However they are worded, all statements below give machine-learned estimates of the named method's results, not calculations or measurements. Some random noise has been added.

With exchange and correlation described by estimated r2SCAN, the relaxed film-substrate work of separation for an interface holding O at 0.75 monolayer coverage between Pd(001) and baddeleyite-type ZrO2(-111) (remark: not checked against measurements) is 0.5 J/m2.
For Ag on a host lattice site and a single Re atom replacing Si on neighbouring sites in Si (Fd-3m), the binding energy (cost of moving the two defects far apart, all species neutral) at the estimated HSE06 level of theory is 0.5 eV.
For a single vanadium interstitial in the interfacial region of ScNi2Ga/Si(111) (remark: an idealized interface), estimated r2SCAN gives the solute segregation energy (energy with the dopant at its preferred interface site less that with it in the semiconductor) as -1.8 eV.
Modelling substitutional Zn on the Si site at the interface of Si(111) with an overlayer of Pt2Ge (remark: an idealized interface) with estimated r2SCAN, one finds that the minimum segregation energy (interface minus semiconductor interior, at the most favourable site) is about -1.71 eV.
